Machine-learning estimates, not calculations

estimated HSE06 gives the B_Zr-Se_O pair in Hf0.5Zr0.5O2 in hafnia's polar orthorhombic form, with Hf and Zr in alternate (001) planes (remark: shallow levels aren't counted) a ε(+3/+1) − E_V of 1.8 eV. ML-HSE06 gives a Fe_i interstitial beside tellurium in place of one oxygen atom in hafnon, HfSiO4 (remark: shallow levels aren't counted) a E(+3/+2) − E_VBM of 1.6 eV. ML-predicted HSE06 gives one Cr atom in an interstitial position adjacent to the Mo_Hf substitutional defect in monoclinic HfO2 (remark: shallow levels aren't counted) a transition level above valence band (+6/+5) of 0.69 eV. surrogate HSE06 gives an extra, interstitial Mn atom beside a Fe_Al substitution in wurtzite AlN (space group P63mc) (remark: shallow levels aren't counted) a transition level above valence band (0/-1) of 3.99 eV. surrogate HSE06 predicts that a nearest-neighbor pair of Mo on the Ga site and an In atom occupying a Ga site in β-Ga2O3 (remark: shallow levels aren't counted) has a +3/+2 ionization level above the VBM of 1.31 eV. ML-estimated HSE06 predicts that the nearest-neighbour configuration of a single N atom replacing O and a single Ga atom replacing O in rutile TiO2 (remark: shallow levels aren't counted) has a ε(+2/0) referenced to the valence band edge of 2.42 eV. surrogate HSE06 gives a Cl atom occupying a F site paired with a H_i interstitial in fluorite CaF2 (remark: shallow levels aren't counted) a thermodynamic +2/+1 level above the valence band of 0.86 eV. ML-estimated HSE06 predicts that F substituting for O as a nearest neighbour of substitutional Ag on the Zr site in m-ZrO2 (remark: shallow levels aren't counted) has a +1/0 thermodynamic level (from VBM) of 0.68 eV. estimated HSE06 predicts that the first-neighbour pair formed by the C-on-O substitution and a single Be atom replacing Mg in rock-salt MgO (remark: shallow levels aren't counted) has a transition level for -1/-2 relative to the VBM of 4.3 eV. surrogate HSE06 gives the As_Zn-Sn_Zn complex in zinc-blende ZnSe (remark: shallow levels aren't counted) a E(+1/-1) − E_VBM of 1.9 eV. estimated HSE06 predicts that a single Na atom replacing Zn in the first coordination shell of one N atom in place of a host O atom in crystalline InGaZnO4, with Ga and Zn ordered in rows (remark: shallow levels aren't counted) has a +3/-1 charge-state transition energy above the VBM of 1.55 eV. surrogate HSE06 gives a nearest-neighbor pair of Pd on the Si site and a N atom occupying a Si site in c-Si (remark: shallow levels aren't counted) a +1/0 ionization level above the VBM of 0.42 eV. surrogate HSE06 predicts that the Al_Ga-Cl_i complex in CuAu-I ordered InGaAs2 (an ordered alloy) (remark: shallow levels aren't counted) has a transition level for +1/-1 relative to the VBM of 0.42 eV. ML-predicted HSE06 predicts that a complex of boron at a silicon site and a P_N substitution in β-Si3N4 (remark: shallow levels aren't counted) has a +2/+1 ionization level above the VBM of 0.48 eV. estimated HSE06 gives the nearest-neighbour pair of substitutional K on the Ge site and one C atom in place of a host Si atom in zinc-blende SiGe (space group F-43m) (an ordered alloy) (remark: shallow levels aren't counted) an energy of the +1/0 transition above the valence band top of 0.31 eV. ML-predicted HSE06 gives Zr at a site normally held by Si adjacent to a single Be atom replacing Si in α-quartz SiO2 (space group P3221) (remark: shallow levels aren't counted) a E(-1/-2) − E_VBM of 3.33 eV. ML-estimated HSE06 gives the first-neighbour pair formed by As on the C sublattice and the Ag-on-C substitution in diamond (remark: shallow levels aren't counted) a transition level above valence band (+1/0) of 0.48 eV. ML-HSE06 gives Re occupying one Ga site with a single N interstitial as its nearest neighbour in zinc-blende GaAs (remark: shallow levels aren't counted) a +1/0 ionization level above the VBM of 0.73 eV. ML-estimated HSE06 gives a nearest-neighbor pair of Si replacing a N atom and Ge at a Ga site in hexagonal GaN (remark: shallow levels aren't counted) a thermodynamic charge transition level (+2/+1) from the valence band of 0.57 eV. ML-estimated HSE06 predicts that Ca on Mo's site next to Ta on Mo's site in 2H-MoS2 (remark: shallow levels aren't counted) has a ε(0/-1) above the valence band maximum of 0.21 eV. ML-predicted HSE06 predicts that Na on In's site next to interstitial O in bixbyite In2O3 (remark: shallow levels aren't counted) has a ε(0/-1) referenced to the valence band edge of 1.65 eV. ML-HSE06 gives substitutional Ga on the Zn sublattice next to a Ni atom at an interstitial site in wurtzite ZnO (remark: shallow levels aren't counted) a +3/+2 thermodynamic level (from VBM) of 0.35 eV. estimated HSE06 gives P on La's site next to P on La's site in hexagonal La2O3 (remark: shallow levels aren't counted) a 0/-2 level, VBM-referenced of 4.28 eV. ML-estimated HSE06 gives a single Re atom replacing Si with the C_i defect as its nearest neighbour in 4H-SiC (remark: shallow levels aren't counted) a transition level above valence band (+1/0) of 1.5 eV. ML-estimated HSE06 gives a single O vacancy as a nearest neighbour of a single Zr atom replacing Si in sinoite (Si2N2O) (remark: shallow levels aren't counted) a thermodynamic 0/-1 level above the valence band of 4.82 eV. ML-estimated HSE06 predicts that a vacancy of S next to interstitial Cr in bulk 2H-WS2 (remark: shallow levels aren't counted) has a transition level above valence band (+1/0) of 0.73 eV. estimated HSE06 predicts that Mg in place of one Al atom next to Sc replacing an Al atom in θ-Al2O3 (space group C2/m) (remark: shallow levels aren't counted) has a +1/0 charge-state transition energy above the VBM of 0.19 eV. estimated HSE06 gives a P-for-B substitution paired with vanadium at an interstitial site in cubic BAs (space group F4̄3m, no. 216) (remark: shallow levels aren't counted) a (+/0) level relative to the valence band maximum of 1.31 eV. ML-HSE06 predicts that the Mg-on-B substitution as a nearest neighbour of K at a site normally held by B in cubic BN (remark: shallow levels aren't counted) has a location of ε(+1/0) above the valence band edge of 1.03 eV.